Neural-network predictions for known or invented materials (not first-principles results):

Y2NF3 (space group P42/mcm), (111) surface
functional: ML-r²SCAN
ionization energy: 4.53 eV

Fe73Ta16Co11 metallic glass
functional: ML-r²SCAN
remark: a learned potential made the glass
density: 9.93 g/cm³

cubic pyrochlore Cd2Nb2O7
functional: ML-HSE
estimated band gap: 3.34 eV

a-Si0.7Al0.3O1.345N0.336
functional: ML-r2SCAN+rVV10
remark: a learned potential made the glass
formation energy: -2.57 eV/atom

SiGe (Ge fraction 0.34375)/Ge heterojunction (substrate: GaAs(001))
functional: ML-HSE06 with spin–orbit coupling
remark: this method failed a lab check
electron barrier from the first layer into the second: 0.43 eV

(H3O)2CF6 (space group P41212)
functional: ML-HSE
estimated band gap: 9.18 eV

a-Ge48Ga16Se36
functional: ML-r2SCAN+rVV10
remark: a learned potential made the glass
formation energy: -0.15 eV/atom

two-layer HfH
functional: ML-r2SCAN+rVV10
remark: this method failed a lab check
work of separation: 0.440 J/m²